Surrogate-model predictions for known or invented materials (not simulated directly)

When InCu2SiPd4Au6 (R3m, rhombohedral) is calculated with ML-r2SCAN (remark: probably metallic, and in good metals electrons carry most of the heat), the glass limit of κ_lat is 0.561 W/m·K.
We ran ML-HSE06 on CuMgScTe3 (Cm, monoclinic) and found that its refraction index is 2.85.
We ran ML-r2SCAN on Y5ZrZn6 (Cmmm) and found that its Fermi velocity vF (rms) is 3.14 ×10⁵ m/s.
When K4La3PuS8 (R-3m, rhombohedral) is calculated with ML-r2SCAN+rVV10, the basal-plane hole effective mass is 9.9 mₑ.
We ran ML-r2SCAN on SrBi2RuO6 (C2, monoclinic) and found that its Debye characteristic temperature is 239 K.
When Ni6Sn2BiPt21 (Cc, monoclinic) is calculated with ML-r2SCAN, the width of the hyperbolic region is 0.000 eV.
We ran ML-r2SCAN+rVV10 shifted to the HSE06 gap on ReI3 (Pmmn, orthorhombic) and found that its estimated absorption threshold measured from the band-gap energy is 0.056 eV.
When Hf2CuIn (I4/mmm, tetragonal) is calculated with ML-r2SCAN, the phonon cut-off frequency ν_max is 186 1/cm.